# ML estimates for possibly hypothetical materials (not first-principles results)

## a-Y0.8Hf0.2O1.6/WS2 monolayer stack
ML-r2SCAN with hybrid band edges results
remark: a learned potential made the glass; this method failed a lab check
electron barrier: 3.1 eV

## a-Nb0.8Y0.2O2.3/GaN stack
ML-r2SCAN with hybrid band edges results
remark: a learned potential made the glass; this method failed a lab check
electron barrier: 0.9 eV

## a-Zn0.6Ge0.4O/4H-SiC stack
ML-r2SCAN with hybrid band edges results
remark: a learned potential made the glass; this method failed a lab check
electron barrier: -1.2 eV

## a-Ti0.9Nb0.1O2.05/GaN stack
ML-r2SCAN with hybrid band edges results
remark: a learned potential made the glass; this method failed a lab check
electron barrier: 0.6 eV

## amorphous Al0.8Zr0.2O1.37N0.15 on Ge
ML-r2SCAN with hybrid band edges results
remark: a learned potential made the glass; this method failed a lab check
electron barrier: 2.5 eV

## a-Sc0.8Y0.2O1.5/GaAs stack
ML-r2SCAN with hybrid band edges results
remark: a learned potential made the glass; this method failed a lab check
electron barrier: 2.0 eV

## a-Si0.9Sc0.1O1.95/Ge stack
ML-r2SCAN with hybrid band edges results
remark: a learned potential made the glass; this method failed a lab check
electron barrier: 4.4 eV

## a-Ge0.5Nb0.5O1.93N0.21/Si3Ge stack
ML-r2SCAN with hybrid band edges results
remark: a learned potential made the glass; this method failed a lab check
electron barrier: 0.6 eV

## amorphous Al2Hf2O7 on Si3Ge
ML-r2SCAN with hybrid band edges results
remark: a learned potential made the glass; this method failed a lab check
electron barrier: 1.9 eV

## a-Ga0.6Hf0.4O1.7/InGaAs2 stack
ML-r2SCAN with hybrid band edges results
remark: a learned potential made the glass; this method failed a lab check
electron barrier: 1.7 eV

## amorphous Ho0.7Mg0.3O1.35 on GaN
ML-r2SCAN with hybrid band edges results
remark: a learned potential made the glass; this method failed a lab check; 4f levels left out
electron barrier: 1.2 eV

## a-Pr0.9Hf0.1O1.55/InGaAs2 stack
ML-r2SCAN with hybrid band edges results
remark: a learned potential made the glass; this method failed a lab check; 4f levels left out
electron barrier: 2.6 eV

## a-Si0.9Ga0.1O1.95/4H-SiC stack
ML-r2SCAN with hybrid band edges results
remark: a learned potential made the glass; this method failed a lab check
electron barrier: 2.4 eV

## a-Ba0.5Zr0.5O0.91N0.39/MoS2 monolayer stack
ML-r2SCAN with hybrid band edges results
remark: a learned potential made the glass; this method failed a lab check
electron barrier: 2.6 eV

## a-Nb0.7Al0.3O2.2/GaAs stack
ML-r2SCAN with hybrid band edges results
remark: a learned potential made the glass; this method failed a lab check
electron barrier: 0.8 eV

## a-Ti0.6Y0.4O1.31N0.33/Si stack
ML-r2SCAN with hybrid band edges results
remark: a learned potential made the glass; this method failed a lab check
electron barrier: 0.4 eV

## a-Hf0.7Ga0.3O1.35N0.34/4H-SiC stack
ML-r2SCAN with hybrid band edges results
remark: a learned potential made the glass; this method failed a lab check
electron barrier: 0.3 eV

## a-B0.7Sc0.3O0.91N0.39/GaN stack
ML-r2SCAN with hybrid band edges results
remark: a learned potential made the glass; this method failed a lab check
electron barrier: 3.0 eV

## a-Sn0.6Ti0.4O2/GaN stack
ML-r2SCAN with hybrid band edges results
remark: a learned potential made the glass; this method failed a lab check
electron barrier: 0.0 eV

## amorphous Si0.7Nd0.3O1.85 on 4H-SiC
ML-r2SCAN with hybrid band edges results
remark: a learned potential made the glass; this method failed a lab check; 4f levels left out
electron barrier: 2.1 eV

## a-Ta0.9Al0.1O2.4/InSb stack
ML-r2SCAN with hybrid band edges results
remark: a learned potential made the glass; this method failed a lab check
electron barrier: 2.4 eV

## a-Ge0.6Hf0.4O2/WS2 monolayer stack
ML-r2SCAN with hybrid band edges results
remark: a learned potential made the glass; this method failed a lab check
electron barrier: 0.8 eV

## a-Ta0.7Ge0.3O2.35/Si stack
ML-r2SCAN with hybrid band edges results
remark: a learned potential made the glass; this method failed a lab check
electron barrier: 0.9 eV

## a-Pr2Ti2O7/GaN stack
ML-r2SCAN with hybrid band edges results
remark: a learned potential made the glass; this method failed a lab check; 4f levels left out
electron barrier: 1.3 eV

## a-Nb2O5/SiGe stack
ML-r2SCAN with hybrid band edges results
remark: a learned potential made the glass; this method failed a lab check
electron barrier: 0.4 eV

## a-ScO0.91N0.39/4H-SiC stack
ML-r2SCAN with hybrid band edges results
remark: a learned potential made the glass; this method failed a lab check
electron barrier: 0.0 eV

## a-HoCoO3/4H-SiC stack
ML-r2SCAN with hybrid band edges results
remark: a learned potential made the glass; this method failed a lab check; 4f levels left out
electron barrier: -0.2 eV

## amorphous TiO2 on monolayer WS2
ML-r2SCAN with hybrid band edges results
remark: a learned potential made the glass; this method failed a lab check
electron barrier: 0.0 eV

## amorphous ScYO3 on monolayer MoS2
ML-r2SCAN with hybrid band edges results
remark: a learned potential made the glass; this method failed a lab check
electron barrier: 3.3 eV

## a-Ba0.8Be0.2O/SiGe stack
ML-r2SCAN with hybrid band edges results
remark: a learned potential made the glass; this method failed a lab check
electron barrier: 1.3 eV

## amorphous Ba0.9Lu0.1O1.05 on Ga2AsP
ML-r2SCAN with hybrid band edges results
remark: a learned potential made the glass; this method failed a lab check
electron barrier: 0.7 eV

## a-Ho2Si2O7/MoSe2 monolayer stack
ML-r2SCAN with hybrid band edges results
remark: a learned potential made the glass; this method failed a lab check; 4f levels left out
electron barrier: 2.5 eV